Estimated by a model fitted to DFT

1. 4H-SiC, interstitial vanadium diffusion, +1 charge state: surrogate HSE06 migration barrier 3.18 eV
2. alpha-Al2O3, interstitial vanadium paired with the O vacancy: ML-HSE06 (remark: shallow levels aren't counted) (0/-) charge transition level above the VBM 6.76 eV
3. monoclinic HfO2 (P21/c), Sn on Hf's site next to Te on O's site: estimated HSE06 E_bind (isolated defects minus complex) for Fermi energy at the conduction band edge 0.48 eV
4. ZrO2 (P21/c), Al migration by the interstitial mechanism, monoclinic, charge -1: estimated HSE06 migration barrier 2.19 eV